Predictions of a model fitted to DFT for known or invented materials.

We ran an ML model of a dielectric-dependent hybrid with spin–orbit coupling on the junction between Ba0.5Pb0.5TiO3 and SrHfO3, strained to KNbO3 (001) (remark: this method failed a lab check) and found that its electron barrier from the first layer into the second is 2.44 eV.
When the junction between β-Al0.75In0.25GaO3 and β-Al0.5Ga1.5O3, strained to β-Al0.5In0.5GaO3 (010) is calculated with an ML model of a dielectric-dependent hybrid with spin–orbit coupling (remark: this method failed a lab check), the electron barrier from the first layer into the second is -0.08 eV.
We ran an ML model of a dielectric-dependent hybrid with spin–orbit coupling on the junction between Ba0.5Pb0.5TiO3 and SrSnO3, strained to KTaO3 (001) (remark: this method failed a lab check) and found that its electron barrier from the first layer into the second is 0.41 eV.
When the junction between SrZrO3 and PbHfO3, strained to LaAl0.25Sc0.75O3 (001) is calculated with an ML model of a dielectric-dependent hybrid with spin–orbit coupling (remark: this method failed a lab check), the electron barrier from the first layer into the second is -1.32 eV.
We ran an ML model of a dielectric-dependent hybrid with spin–orbit coupling on the junction between KTa0.5Nb0.5O3 and SrHf0.75Sn0.25O3, strained to KTaO3 (001) (remark: this method failed a lab check) and found that its electron barrier from the first layer into the second is 3.06 eV.
We ran an ML model of a dielectric-dependent hybrid with spin–orbit coupling on the junction between La0.5Bi0.5LuO3 and Ba0.5Pb0.5Hf0.75Ti0.25O3, strained to LaScO3 (001) (remark: this method failed a lab check) and found that its electron barrier from the first layer into the second is -0.72 eV.
We ran an ML model of a dielectric-dependent hybrid with spin–orbit coupling on the junction between β-Al1.25In0.5Ga0.25O3 and β-Ga2O3, strained to β-Al0.25Ga1.75O3 (−201) (remark: this method failed a lab check) and found that its electron barrier from the first layer into the second is -0.59 eV.
We ran an ML model of a dielectric-dependent hybrid with spin–orbit coupling on Sr0.5Ca0.5Hf0.75Sn0.25O3/Ba0.5Sr0.5ZrO3 on LaInO3(001) (remark: this method failed a lab check) and found that its electron barrier from the first layer into the second is -0.83 eV.
When NaTaO3/LaScO3 on KNbO3(001) is calculated with an ML model of a dielectric-dependent hybrid with spin–orbit coupling (remark: this method failed a lab check), the electron barrier from the first layer into the second is 2.27 eV.
We ran an ML model of a dielectric-dependent hybrid with spin–orbit coupling on the junction between β-Al1.25Ga0.75O3 and β-In0.25Ga1.75O3, strained to β-Al0.75Ga1.25O3 (001) (remark: this method failed a lab check) and found that its electron barrier from the first layer into the second is -1.39 eV.
We ran an ML model of a dielectric-dependent hybrid with spin–orbit coupling on the junction between KTaO3 and PbHf0.5Ge0.5O3, strained to SrSn0.5Ti0.5O3 (001) (remark: this method failed a lab check) and found that its electron barrier from the first layer into the second is 0.42 eV.
We ran an ML model of a dielectric-dependent hybrid with spin–orbit coupling on the junction between β-Ga2O3 and β-Al1.5Ga0.5O3, strained to β-Al1.5In0.25Ga0.25O3 (010) (remark: this method failed a lab check) and found that its electron barrier from the first layer into the second is 1.54 eV.
When the junction between β-Al0.25In0.25Ga1.5O3 and β-AlGaO3, strained to β-AlGaO3 (−201) is calculated with an ML model of a dielectric-dependent hybrid with spin–orbit coupling (remark: this method failed a lab check), the electron barrier from the first layer into the second is 0.83 eV.
We ran an ML model of a dielectric-dependent hybrid with spin–orbit coupling on β-Al0.75Ga1.25O3/β-AlIn0.5Ga0.5O3 on β-Al1.25Ga0.75O3(010) (remark: this method failed a lab check) and found that its electron barrier from the first layer into the second is -0.92 eV.
When the junction between PbZrO3 and K0.5Ag0.5Nb0.75Sb0.25O3, strained to Sr0.5Pb0.5Hf0.5Sn0.5O3 (001) is calculated with an ML model of a dielectric-dependent hybrid with spin–orbit coupling (remark: this method failed a lab check), the electron barrier from the first layer into the second is -1.28 eV.
When the junction between NaTa0.25Nb0.75O3 and Ca0.5Pb0.5SnO3, strained to SrTiO3 (001) is calculated with an ML model of a dielectric-dependent hybrid with spin–orbit coupling (remark: this method failed a lab check), the electron barrier from the first layer into the second is 0.93 eV.